Properties predicted by machine learning for real and hypothetical materials:

At the ML-HSE06 + spin-orbit coupling level, the CdSe/AlAsSb (Sb content 62.5%) interface, coherently strained to (001)-oriented In0.625Al0.375As (remark: this method failed a lab check) shows a hole barrier from CdSe into AlAs0.375Sb0.625 of -0.97 eV.